Surrogate-model predictions

formula	functional	remark	work of separation [J/m²]
P41212 TeO2 (101) deposited on I41/amd ScVO4 (110)	ML-estimated r2SCAN+rVV10	-	0.59
Pm-3n Nb3Pt (111) deposited on P63/mmc Ho (0001)	ML-estimated r2SCAN+rVV10	-	3.78
Bi(0001) on MgCO3(10−14) (calcite structure)	ML-estimated r2SCAN+rVV10	this method failed a lab check: a work of adhesion's change between two substrates	0.26
I4/mmm In (110) deposited on Amm2 KNbO3 (010)	ML-estimated r2SCAN+rVV10	this method failed a lab check: work of separation	0.56
P6/mmm YSi2 (10-11) deposited on P21/c MoO2 (100)	ML-estimated r2SCAN+rVV10	-	1.36
Pnma YCuS2 (100) deposited on P4/nmm CaHBr (001)	ML-estimated r2SCAN+rVV10	-	0.28
Pm-3m ScPt(110) on F-43m YNiBi(110)	ML-estimated r2SCAN+rVV10	this method failed a lab check: work of separation	2.17
Fm-3m K2Se (111) deposited on Fm-3m PbF2 (111)	ML-estimated r2SCAN+rVV10	-	0.35
P-31m Ta2N (10-10) deposited on Pbca HfO2 (010)	ML-estimated r2SCAN+rVV10	this method failed a lab check: work of separation	3.28
Fdd2 Y3Ge5 (010) deposited on P-62m Pd2Si (10-10)	ML-estimated r2SCAN+rVV10	-	2.48
Pm-3m TmMg (100) deposited on C2/m Ni3Sn4 (100)	ML-estimated r2SCAN+rVV10	-	3.42
TiAl (101)–SnO2 (110) interface	ML-estimated r2SCAN+rVV10	this method failed a lab check: a work of adhesion's change between two substrates	2.87